Calculated results with some random noise added

compound; system; theory; remark; result
monoclinic ZrO2; single C atom replacing O adjacent to the O vacancy; approximate HSE06; -; stabilization energy of the pair in C_O(-2) + v_O(+2) → C_O–v_O(0) 1.76 eV
baddeleyite-type HfO2; complex of Ba in place of one Hf atom and a vacant O site; approximate HSE06; -; energy lowering upon pairing, Ba_Hf(-2) + v_O(+1) → Ba_Hf–v_O(-1) 1.78 eV
Hf0.5Zr0.5O2 in hafnia's polar orthorhombic form, with Hf and Zr in alternate (001) planes; Sr occupying one Hf site and Sr occupying one Hf site on neighbouring sites; approximate HSE06; Sr_Hf–Sr_Hf(-4) can rearrange into a lower defect; binding energy (Fermi level at the conduction band's bottom) -0.79 eV
cubic diamond (C); Sn on C's site next to interstitial C; approximate HSE06; Sn_C–C_i(0) may not be converged; pair binding energy at total charge 0 2.33 eV